A fitted model's guesses for real and hypothetical materials (not first-principles results):

Tl(0001) on NbN(110) (rock salt structure)
functional: ML-r2SCAN+rVV10
remark: this method failed a lab check
interfacial work of separation: 1.6 J m-2

melt-quenched amorphous W0.56Lu0.44O2.34
functional: ML-r2SCAN+rVV10
remark: a learned potential made the glass
density (d): 7.0 g/cm^3

Sr3Ge4Pb13 in Pm-3n, #223, (100) facet
functional: ML-r2SCAN meta-GGA
work function φ: 3.7 eV

Fe(110) on top of BaF2(110)
functional: ML-r2SCAN+rVV10 with HSE06 band edges
Schottky barrier Φn: 3.0 eV

Zn5I2O12 in R-3, #148
functional: ML-r2SCAN meta-GGA
electron effective mass m*: 0.3 m_0

LiAlAgBS4 in P-1, #2, lithium–boron anti-site defect pair, charge: 0
functional: ML-r2SCAN meta-GGA
site-exchange energy for two neighboring atoms: 1.6 eV

C32H26N2O2Th4 in P-1, #2
functional: ML-r2SCAN+rVV10
electron effective mass m*: 6 m_0

Ga2O3 in I41/amd, Zr on Ga's site
functional: ML-r2SCAN with HSE06 band edges
remark: further charges may be stable
(0/1-) acceptor level above the valence band: 4.5 eV